Crystal	Symmetry	System	Theory	Migration barrier [eV]
tetragonal PuO2	P4_2/mnm, no. 136	v_O migration, path: the easiest	ML-r2SCAN on a learned potential's paths	0.66
orthorhombic BaAl2O4	Pnma, no. 62	v_O migration, ion charge: -2, path: the easiest	ML-r2SCAN on a learned potential's paths	0.58
rhombohedral Li2SbNbO6	R3, no. 146	migration of the Li interstitial, ion charge: 1, path: the easiest	ML-r2SCAN on a learned potential's paths	0.85
ScZrSe3	C2/m	Se migration by the interstitial mechanism, path: the easiest	ML-r2SCAN on a learned potential's paths	0.44
monoclinic RbHg5Cl11	C2/m, no. 12	migration of the Rb interstitial, ion charge: 1, path: the easiest	ML-r2SCAN+rVV10 on a learned potential's paths	0.61
monoclinic MgAlCdAgTe4	Pm, no. 6	migration of the Ag interstitial, ion charge: 1, path: the easiest	ML-r2SCAN+rVV10 on a learned potential's paths	0.17
rhombohedral Ta2CSb2	R-3m, no. 166	v_Sb migration, path: the easiest	ML-r2SCAN on a learned potential's paths	1.11
monoclinic Y3SiTe6	C2/m, no. 12	v_Y migration, ion charge: 2, path: the easiest	ML-r2SCAN+rVV10 on a learned potential's paths	1.17
rhombohedral NaCuF2	R-3m, no. 166	v_Na migration, ion charge: 2, path: the easiest	ML-HSE06 on a learned potential's paths	0.36
tetragonal Cd2ZrSiN4	I-4, no. 82	v_Cd migration, ion charge: 2, path: the easiest	ML-HSE06 on a learned potential's paths	0.97
distorted infinite-layer CaFeO2	-	v_Ca migration, ion charge: 2, path: the easiest	ML-r2SCAN on a learned potential's paths	1.17
BeS	P63mc	Be migration by the vacancy mechanism, charge: 2, path: the easiest	ML-r2SCAN+rVV10 on a learned potential's paths	1.50
In8SbAs7	F-43m	In migration by the interstitial mechanism, charge: 3, path: the easiest	ML-HSE06 on a learned potential's paths	0.72
Ga4AsP3	P-43m	Ga migration by the interstitial mechanism, charge: 3, path: the easiest	ML-HSE06 on a learned potential's paths	0.88
Th8Fe4Se15S5	P-3m1	S migration by the interstitial mechanism, path: the easiest	ML-HSE06 on a learned potential's paths	0.91
Li2SnS3	Cc	Li migration by the vacancy mechanism, charge: 1, path: the easiest	ML-r2SCAN+rVV10 on a learned potential's paths	0.53
trigonal Mg2Ga2Tc2O9	P-3c1, no. 165	v_O migration, ion charge: -2, path: the easiest	ML-r2SCAN on a learned potential's paths	1.18
tetragonal LiCu2TaS4	P-42m, no. 111	v_S migration, ion charge: -2, path: the easiest	ML-HSE06 on a learned potential's paths	1.30
monoclinic MnGa4O8	P2_1/m, no. 11	v_Mn migration, ion charge: 2, path: the easiest	ML-r2SCAN on a learned potential's paths	2.36
triclinic HfSnO4	P1, no. 1	v_O migration, ion charge: -2, path: the easiest	ML-r2SCAN on a learned potential's paths	0.95
rhombohedral Nb2InC	R3m, no. 160	v_C migration, path: the easiest	ML-r2SCAN on a learned potential's paths	3.30
SrAl12O19	P63/mmc	O migration by the vacancy mechanism, charge: -2, path: the easiest	ML-r2SCAN on a learned potential's paths	1.44
cubic Ti3Si	Pm-3n, no. 223	v_Ti migration, path: the easiest	ML-r2SCAN on a learned potential's paths	0.41
cubic Ba2Ti3O9	I23, no. 197	v_O migration, path: the easiest	ML-r2SCAN on a learned potential's paths	0.77